Properties predicted by machine learning for known or invented materials (not first-principles results)

formula  symmetry  system  functional  remark  result
2L-Nb2PdSe6  -  -  ML-r2SCAN+rVV10  this method failed a lab check  interlayer separation energy 0.35 J m-2
MgMnTi2O6  C2/c  -  ML-r2SCAN+U and HSE06  -  total (electronic + ionic) dielectric constant 12
RbCuSe3  C2/c  -  ML-r2SCAN+rVV10  -  effective mass of electrons 0.6 m0
Ti2Hf5TaN8 (110) surface  I4/mmm  -  an ML model of the study of adsorption in HSE06 (starting from r2SCAN+rVV10's structures)  -  HSE06 adsorption energy of CO -1.5 eV
NbC (100)–ML WSi2N4 interface  -  -  ML-r2SCAN+rVV10 with HSE06 band edges  this method failed a lab check  barrier height ΦBn 0.5 eV
SrY3CoPt3  Pm  (11-1) surface  ML-PBEsol  -  work function φ 3.1 eV
MgAg4As2  R-3m  -  ML-r²SCAN  -  compression modulus 76 GPa
Y4Se3  Cmmm  one yttrium and one selenium atom with their lattice sites swapped, charge: 0  ML-r2SCAN+rVV10  -  energy required to interchange two atoms on nearby lattice sites 5.6 eV
VIr on F-terminated diamond (110)  -  -  ML-r2SCAN with HSE06 band edges  this method failed a lab check  barrier height ΦBn 1.0 eV
SrBi4Te7  P-3m1  -  ML-r²SCAN  -  effective mass of electrons 0.24 m0
KTaMoO6  C2/m  -  ML-r²SCAN  -  effective mass of electrons 3 m0
amorphous Ge26Si7Te49Se18  -  -  ML-r2SCAN+D3  a learned potential made the glass  E_form 0.0 eV atom⁻¹
crystalline TaVC2 on amorphous HfO2 with 2 O/nm² between them  -  -  ML-r²SCAN  a learned potential made the glass; this method failed a lab check  effective work function 5.0 eV
C12H30IKN6O6  R-3  -  ML-r2SCAN+rVV10  -  hole effective mass mh* 18 m0
MnC2  P6/mmm  neutral Mn vacancy, Mn-rich  ML-r²SCAN  -  defect formation enthalpy ΔHf 1.8 eV
CrVF7  P-1  -  ML-r2SCAN+U  -  hole effective mass mh* 13 m0